Task: estimate the ML-r2SCAN result for trigonal Sr2YHfIn4 (space group P-3m1).
Answer: interband ε_2 at 2 eV 19.5

Task: estimate the ML-r2SCAN with spin–orbit coupling result for triclinic C16H20MnN8O6 (space group P-1).
Answer: r²SCAN energy gap with spin-orbit interaction 1.58 eV

Q: What does ML-r2SCAN give for orthorhombic Ba3AlGe2 (space group Pnma) (remark: probably metallic, and in good metals electrons carry most of the heat)?
A: The theoretical minimum κ_L is 0.363 W/mK.

Task: estimate the ML-r2SCAN result for IrCo4 (space group R-3m).
Answer: width of the energy range where the principal components of Re ε differ in sign 0.000 eV